Approximate values from a learned model for possibly hypothetical materials (not simulated directly):

ML-r²SCAN run on VNb2W5 [I4/mmm] finished: formation enthalpy = -0.04 eV per atom
ML-r²SCAN run on HgCa15O16 [Ima2] finished: shear modulus = 65 GPa
ML-r²SCAN run on Ca9Na2Si3O16 [Cm] finished: predicted VBM–CBM gap = 4.69 eV
ML-r2SCAN+rVV10 run on amorphous Bi97Mo3 oxide (remark: a learned potential made the glass) finished: formation energy per atom (E_form) = -1.31 eV per atom
ML-RPBE run on Co2Ti2GeTe [P-4m2], (112) face finished: DFT (RPBE) adsorption energy for H* = -0.95 eV
ML-r²SCAN run on RuPd2Sn3Y3 [P-1] finished: plasma frequency = 2.73 eV
ML-r2SCAN+rVV10 run on InCuAgBS4 [P2221], (011) face finished: surface energy σ = 0.56 J/m²
ML-r2SCAN+rVV10 run on amorphous As71Zn29 oxide (remark: a learned potential made the glass) finished: formation energy per atom (E_form) = -1.56 eV per atom
ML-r²SCAN run on Ba4V2O9 [P-3c1] finished: optical dielectric constant calculated with r2SCAN = 4.42
ML-r2SCAN with HSE06 band edges run on SrK2P4O12 [I-4], F_O (remark: further charges may be stable) finished: donor level (+/0) above E_v = 4.64 eV
ML-r2SCAN+rVV10 with HSE06 band edges run on trigonal MgI2 (0001) deposited on hexagonal MoS2 (0001), fit 2 finished: valence-band edge of MgI2 above that of MoS2 = -1.04 eV
an ML model of the study of a defect (r2SCAN+rVV10, against HSE06's band edges) run on WTeSe [P63mc], H_i (remark: further charges may be stable) finished: defect formation energy at mid-gap under the most favorable growth conditions = 1.31 eV